Estimates, from a fitted model

# ML-estimated band gap [electron-volts]; ML-estimated bulk modulus K [GPa]; ML-estimated thermal conductivity [W/mK]; ML-estimated linear thermal expansion coefficient [10⁻⁶/K]; ML-estimated formation enthalpy [eV per atom]
TaCu2Te3: 0.8 33.5 2.36 11.3 -0.32
K2Se4W: 1.9 14.0 1.01 32.6 -0.88
Rb0.97Na0.03Ag3S2: 1.3 38.1 0.344 27.6 -0.50
Ca7Sb10Cl8O18 (P-1, No. 2): 3.6 39.4 1.61 15.7 -2.14
CdSb2Sn: 0.09 47.9 3.41 5.8 -0.05
Sr2ZnWS6: 1.9 48.9 0.96 14.4 -1.38
P2H2S2I: 2.4 11.0 1.88 25.2 -0.10
Zn0.66Cd0.34O: 2.7 128 11.9 4.3 -1.61